Approximate values from a learned model for possibly hypothetical materials (not calculations).

When high-temperature BaGeO3(001) on a corundum-type Cr2O3(10-11) substrate, lattice match 2 is calculated with ML-r2SCAN+rVV10 (remark: this method failed a lab check), the work of interfacial separation is 1.3 J m-2. When interstitial Sc in strontium scandate [Pnma] is calculated with ML-r2SCAN with HSE06 band edges (remark: further charges may be stable), the (+/0) charge transition level above the VBM is 4.8 eV.